# Estimates from a network trained on simulations (not calculations)

When CuNiFePbS₄ in P1, #1 is calculated with ML-r2SCAN+rVV10, the lead of parallel spins over the best other order is -129 meV per magnetic atom. We ran ML-r²SCAN on CaWO₃ in R3̄, #148 and found that its electron density of states mass is 10.7 m_e. When the Ti₅Sn₃/GaAs(110) metal-semiconductor junction is calculated with ML-r2SCAN with HSE06 band edges (remark: this method failed a lab check), the hole barrier is 0.71 eV. When MgCdTeS in P321, #150 (at T = 300 K) is calculated with ML-r2SCAN+rVV10, the lattice thermal conductivity is 2.28 W/(m K).